Values estimated by a neural network for materials that may not exist:

the As (0001)–ML PtTe2 interface was studied in ML-r2SCAN+rVV10, where its work of separation without relaxation equals 0.30 J/m².

the AuAl2 (111)–ML BiOI interface was studied in ML-r2SCAN+rVV10, where its work of separation without relaxation equals 0.34 J/m².

Within ML-r2SCAN+rVV10, monolayer MoS2 on NiSi2(110) is found to have a work of separation without relaxation of 0.37 J/m².

the NbSe2–ML ZrS3 interface was studied in ML-r2SCAN+rVV10, where its work of separation without relaxation equals 0.27 J/m².

the Fe (100)–ML Sb2Te3 interface was studied in ML-r2SCAN+rVV10, where its work of separation without relaxation equals 2.72 J/m².

the WSi2 (110)–ML MoS2 interface was studied in ML-r2SCAN+rVV10, where its work of separation without relaxation equals 0.95 J/m².

Within ML-r2SCAN+rVV10, the NiSi2 (111)–ML PdSe2 interface is found to have a work of separation without relaxation of 1.84 J/m².

Within ML-r2SCAN+rVV10, the Au (111)–ML PtSe2 interface is found to have a work of separation without relaxation of 0.80 J/m².

the Ta (100)–ML PdSe2 interface was studied in ML-r2SCAN+rVV10, where its work of separation without relaxation equals 6.41 J/m².

the Sb (0001)–ML WSe2 interface was studied in ML-r2SCAN+rVV10, where its work of separation without relaxation equals 0.26 J/m².

Within ML-r2SCAN+rVV10, the TiN (110)–ML PtSe2 interface is found to have a work of separation without relaxation of 1.72 J/m².

the Co (10-10)–ML Sb2Te3 interface was studied in ML-r2SCAN+rVV10, where its work of separation without relaxation equals 2.26 J/m².

the Fe (110)–ML arsenene interface was studied in ML-r2SCAN+rVV10, where its work of separation without relaxation equals 1.78 J/m².

the ZrSiS–ML PtS2 interface was studied in ML-r2SCAN+rVV10, where its work of separation without relaxation equals 0.28 J/m².

Within ML-r2SCAN+rVV10, monolayer GeS on ZrSiS is found to have a work of separation without relaxation of 0.32 J/m².

the VN (100)–ML SnSe2 interface was studied in ML-r2SCAN+rVV10, where its work of separation without relaxation equals 0.88 J/m².

monolayer HfSe2 on Td-WTe2 was studied in ML-r2SCAN+rVV10, where its work of separation without relaxation equals 0.25 J/m².

Within ML-r2SCAN+rVV10, monolayer ZrNCl on Cr(110) is found to have a work of separation without relaxation of 0.88 J/m².

Within ML-r2SCAN+rVV10, the TiS2–ML MoSe2 interface is found to have a work of separation without relaxation of 0.31 J/m².

the Nb (100)–ML GaSe interface was studied in ML-r2SCAN+rVV10, where its work of separation without relaxation equals 5.10 J/m².

the Tl (10-10)–ML WSSe (Se side down) interface was studied in ML-r2SCAN+rVV10, where its work of separation without relaxation equals 0.37 J/m².

the Tl (10-10)–ML ZrS2 interface was studied in ML-r2SCAN+rVV10, where its work of separation without relaxation equals 0.56 J/m².

monolayer GeS on ZrTe2 was studied in ML-r2SCAN+rVV10, where its work of separation without relaxation equals 0.28 J/m².

Within ML-r2SCAN+rVV10, the Pt (111)–ML MoSe2 interface is found to have a work of separation without relaxation of 1.09 J/m².